Crystal & Symmetry & Case & Theory & Site-exchange energy for two neighboring atoms [eV] \\
\hline
Be3ScN3 & P-31m, No. 162 & paired Sc-on-Be and Be-on-Sc antisites, charge: 0 & ML-r2SCAN meta-GGA & 3.22 \\
Ba2AgSn3Al4 & P-4m2, No. 115 & paired Ag-on-Sn and Sn-on-Ag antisites, charge: 0 & ML-r2SCAN meta-GGA & -0.05 \\
Ra3Ti2Zn3Te6O25 & P-1, No. 2 & paired Te-on-Zn and Zn-on-Te antisites, charge: 0 & ML-r2SCAN meta-GGA & 2.28 \\
Be2GeO4 & Pc, No. 7 & paired Be-on-Ge and Ge-on-Be antisites, charge: 0 & ML-r2SCAN meta-GGA & 1.49 \\